| formula | symmetry | method | lowest Drude plasma frequency [eV] |
|---|---|---|---|
| MgPt3Ni12 | P4/mmm | ML-r²SCAN | 4.65 |
| Ga4Cu2Pd | I4/mmm | ML-r²SCAN | 6.54 |
| Sr6GdP4 | P-6 | ML-r²SCAN | 0.38 |
| Pd4SiAs | Pnma | ML-r²SCAN | 3.01 |
| Zn2Mn9Y | P4/mmm | ML-r²SCAN | 1.61 |
| AlZrPt2 | P-31m | ML-r²SCAN | 3.19 |
| Ti2NiSc | Cm | ML-r²SCAN | 1.63 |
| Au3W21PtZn3Ba6 | P312 | ML-r²SCAN | 0.98 |
| BaCa2HfIn4 | R-3m | ML-r²SCAN | 2.61 |
| MgHfV2 | P4/mmm | ML-r²SCAN | 1.55 |
| Cu2Hf2Mg | P4/mbm | ML-r²SCAN | 2.49 |
| In2Hf | Cmmm | ML-r²SCAN | 3.37 |
| V4Hf3P4 | Immm | ML-r²SCAN | 2.32 |
| PdP8Sn2 | C2/m | ML-r²SCAN | 1.58 |
| PdMnBaSi2 | I-4m2 | ML-r²SCAN | 2.40 |
| Mg5Pt2Ru | I4/mmm | ML-r²SCAN | 3.60 |
| SnPd4Mg | C2/m | ML-r²SCAN | 5.58 |
| Sn6Ni6Fe2Tb3 | P4/m | ML-r²SCAN | 2.08 |
| AgPt5Sc4 | P4/mmm | ML-r²SCAN | 3.89 |
| AuSn3NiIn2Ca2 | I-4m2 | ML-r²SCAN | 3.65 |
| Al5Y4Si6 | Cmc21 | ML-r²SCAN | 1.87 |
| Ti8Hf8La14SbP28 | P2/m | ML-r²SCAN | 1.75 |
| V4Pd2Cu3 | C2/m | ML-r²SCAN | 1.78 |
| Cr5Zr9Mg6O5 | Cmcm | ML-r²SCAN | 0.81 |
| Co2Sc3HfGe2B4 | P63/mmc | ML-r²SCAN | 1.81 |
| Hf2Ti3Ge4 | Pnma | ML-r²SCAN | 1.91 |
| GaPt7Ir2Si3 | R32 | ML-r²SCAN | 2.52 |
| GaCu2CaS4 | I-42m | ML-r²SCAN | 1.14 |
| Ac4Sn3Si | Pmm2 | ML-r²SCAN | 1.54 |
| O2NiAuGa4 | Amm2 | ML-r²SCAN | 2.17 |
| RhPt5Ta4 | C2/m | ML-r²SCAN | 2.82 |
| Sc3Ni4Sn2 | P-3m1 | ML-r²SCAN | 2.36 |